Estimates for ideal, clean interfaces

WS₂(0001) with a CuInO₂(112̄0) overlayer
functional: ML-r2SCAN+rVV10
work of separation: 0.51 J/m²

Mg(101̄0) with a ZrB₁₂(111) overlayer
functional: ML-r2SCAN+rVV10
work of separation: 3.95 J/m²

Fm-3m Ag(110) on R-3m CuRhO2(10-14)
functional: ML-r2SCAN+rVV10
remark: this method failed a lab check: work of separation
work of separation: 1.85 J/m²

Ta₂N(101̄0) with a Mo₂C(010) overlayer
functional: ML-r2SCAN+rVV10
work of separation: 6.82 J/m²